crystal	symmetry	case	method	remark	result
GeS	P42/m	(121) surface	ML-RPBE	-	RPBE-calculated adsorption energy E_ads for OH 0.47 eV
BaPdIn₆	No. 123	-	ML-r2SCAN	-	electrical resistivity at 300 K 17.1 micro-ohm cm
La₁₁MnCo₂Ge₃	No. 55	-	ML-r2SCAN	-	predicted band gap 0.00 eV
Li₂Ta₄O₁₁	No. 167	-	ML-HSE06	-	ε_inf 4.46
In0.8125Al0.1875As/In0.5625Al0.4375As on InP(001)	-	-	ML-HSE06 + spin-orbit coupling	this method failed a lab check	valence band discontinuity ΔE_v (positive if higher in In₀.₈₁₂₅Al₀.₁₈₇₅As) 0.21 eV
GeInTe₃	No. 160	-	ML-PBEsol + spin-orbit coupling	-	electrical resistivity at 300 K 61 micro-ohm cm
CaSn₅S₆	No. 12	-	ML-r2SCAN+rVV10	-	m_h* 0.158 m0
BiVO₄ (BVO)	No. 14	-	ML-HSE06	-	ε_inf 4.94
Li₂Ca₂Ge₅O₁₃	No. 2	at 300 K	ML-r2SCAN	-	isotopically pure κ_ph 1.41 W/(m K)
NiZn contact to 3C-SiC(110)	-	-	ML-r2SCAN	-	interface energy 2.04 J m-2
HfSnO₄/GaN interface	-	-	ML-r2SCAN with hybrid band edges	a learned potential made the glass; this method failed a lab check	conduction band discontinuity (HfSnO₄ relative to GaN) 0.04 eV
Na₂MgGeO₄	No. 5	-	ML-r2SCAN+U	-	m_h* 6.6 m0
Na₃Sr₂US₆	No. 146	-	ML-r2SCAN+rVV10	-	m_h* 23.0 m0
Cd₂Be₃Se₄S	No. 1	-	ML-r2SCAN	without LO-TO splitting	highest-frequency Γ mode without LO–TO splitting 556 cm-1
TiCrN2	P63/mmc	-	ML-r2SCAN	-	plasma energy 2.67 eV
NbV₃Ga₆Cu₃O₂₀	No. 150	(10-10) face	ML-r2SCAN+U+rVV10	-	ionization potential (IP) 5.69 eV
AuGa2 on InAs(001)	-	-	ML-r2SCAN	-	interface energy 0.56 J m-2
BF	No. 42	-	ML-r2SCAN	-	high-frequency dielectric constant ε_∞ (r2SCAN) 2.77
ScAl₂Te₄	No. 166	(0001) face	ML-r2SCAN	-	adsorption energy of OOH calculated with the r²SCAN functional 3.99 eV
Zn₂Si₅O₁₂	No. 4	at 300 K	ML-r2SCAN	-	isotopically pure κ_ph 2.92 W/(m K)
Sn₂TeSe	No. 166	-	ML-HSE06	-	ε_inf 27.4
WGe₂ contact to Si(001), with segregated Zn	-	-	ML-r2SCAN	-	interface energy 1.10 J m-2
Mg₅CdGa₂Te₉	No. 82	-	ML-r2SCAN+rVV10	-	bulk modulus B 36.2 GPa
amorphous 73Al₂O₃–27B₂O₃ (mol%)	-	-	ML-r2SCAN+rVV10	a learned potential made the glass	elastic modulus 131 GPa
Pb(110) contact to monolayer PtTe₂	-	-	ML-r2SCAN+rVV10	-	work per unit area to rigidly separate the interface 0.55 J m-2
ZnGa₂SnAs₄	No. 121	at 300 K	ML-r2SCAN+rVV10	-	isotopically pure κ_ph 23.6 W/(m K)
Rb₂In₂B₂P₄O₁₆(OH)₂	No. 2	-	ML-r2SCAN	-	shear modulus G 32.0 GPa
BaPdSn₃	No. 107	-	ML-PBEsol + spin-orbit coupling	-	electrical resistivity at 300 K 20.9 micro-ohm cm
Rh3Tl on amorphous SiO2	-	-	ML-r2SCAN	a learned potential made the glass; this method failed a lab check	effective work function of the metal on the dielectric 4.17 eV
amorphous 35.1Al₂O₃–64.9CaO (mol%)	-	-	ML-r2SCAN+rVV10	a learned potential made the glass	elastic modulus 93 GPa
SrHgTi₂O₆	No. 88	-	ML-r2SCAN	-	static relative permittivity 47.4
Si0.9375Ge0.0625/In0.1875Al0.5Ga0.3125As on Si0.75Ge0.25(001)	-	-	ML-HSE06 + spin-orbit coupling	this method failed a lab check	valence band discontinuity ΔE_v (positive if higher in Si₀.₉₃₇₅Ge₀.₀₆₂₅) -0.18 eV